Estimates, from a fitted model

Columns: ML-estimated incompressibility [GPa]; ML-estimated thermal conductivity κ [W/mK]; ML-estimated formation enthalpy [eV/atom]
BiNa$_2$P$_2$F$_{15}$: 22.5 0.96 -2.76
ZnSr$_3$Se$_4$O$_{12}$ (P-1, triclinic): 47.1 1.30 -1.93
Ge$_2$CSe: 35.3 10.1 0.11
KBaH3: 20.6 3.12 -0.49
Ga$_4$Lu$_2$O$_9$: 181 7.6 -2.84
LaNaSi$_3$O$_8$: 77 1.59 -3.26
Ga$_2$Er$_3$LiO$_8$: 142 3.30 -3.17
Er6Sb2Pd (P-62m): 67 3.61 -0.86